Estimated by a model fitted to DFT

crystal & method & remark & work of separation [J/m²] \\
\hline
L21 Co$_2$MnSn(110)/tetragonal GeO$_2$(110) interface & surrogate r2SCAN+rVV10 & this method failed a lab check: work of separation & 1.57 \\
face-centered cubic Pd(111)/hexagonal FeSn(0001) interface & surrogate r2SCAN+rVV10 & - & 4.27 \\
Imm2 Cu2GeTe3(010) on P42/mnm CoGa3(100) & surrogate r2SCAN+rVV10 & - & 1.27 \\
Cmcm CaAg(010) on R-3m BaGeF6(11-20) & surrogate r2SCAN+rVV10 & this method failed a lab check: work of separation & 0.7 \\
tetragonal PaAs$_2$(001)/tetragonal NbPd$_3$(001) interface & surrogate r2SCAN+rVV10 & - & 3.42 \\
D019 Ti$_3$Al(0001)/cubic BaZrO$_3$(100) interface & surrogate r2SCAN+rVV10 & this method failed a lab check: work of separation & 1.95 \\
Fm-3m Au(100) on P63/mcm Zr5Al3C(10-10) & surrogate r2SCAN+rVV10 & - & 3.9 \\
tetragonal NbP(101)/rhombohedral CuInO$_2$(01$\bar{1}$2) interface & surrogate r2SCAN+rVV10 & this method failed a lab check: work of separation & 2.38 \\
Pnnm CuSe2(001) on P6/mmm AlB2(0001) & surrogate r2SCAN+rVV10 & - & 2 \\
TiAl3-type NbGa$_3$(101)/cubic HoTl(100) interface & surrogate r2SCAN+rVV10 & - & 3.06 \\
tetragonal Mo$_2$N(001)/orthorhombic FeAl$_6$(100) interface & surrogate r2SCAN+rVV10 & - & 3.13 \\
hexagonal Tm(0001)/trigonal Sm$_2$O$_2$S(0001) interface & surrogate r2SCAN+rVV10 & this method failed a lab check: work of separation & 2.72 \\
rhombohedral Bi$_3$Se$_4$(0001)/cubic KCl(100) interface & surrogate r2SCAN+rVV10 & this method failed a lab check: work of separation & 0.17 \\
orthorhombic NbB(010)/rhombohedral CuAlO$_2$(01$\bar{1}$2) interface & surrogate r2SCAN+rVV10 & this method failed a lab check: work of separation & 1.87 \\
face-centered cubic Ag(100)/hexagonal LiPd(10$\bar{1}$1) interface & surrogate r2SCAN+rVV10 & - & 2.08 \\
B2 HoHg(110)/tetragonal TiAl$_3$(112) interface & surrogate r2SCAN+rVV10 & - & 2.36 \\